Surrogate-model predictions

Crystal	Symmetry	System	Functional	Migration barrier [eV]
SiC	F-43m	vanadium migration by the interstitial mechanism, 3C, charge +2	ML-HSE06	2.81